# A fitted model's guesses for possibly hypothetical materials (not calculations)

Y₂Ge₂O₇(001) with an Al(111) overlayer was studied in ML-r2SCAN+rVV10, where its smallest cross-interface atomic separation equals 1.79 Å.
Cu₃AsS₄(110) with a BeO(10-10) overlayer was studied in ML-r2SCAN+rVV10, where its smallest cross-interface atomic separation equals 2.31 Å.
CaB₂O₄(101) with a BiOBr(001) overlayer was studied in ML-r2SCAN+rVV10, where its smallest cross-interface atomic separation equals 2.83 Å.
Pnma PrScO3(100) on P3121 GeO2(10-10) was studied in ML-r2SCAN+rVV10, where its smallest cross-interface atomic separation equals 1.76 Å.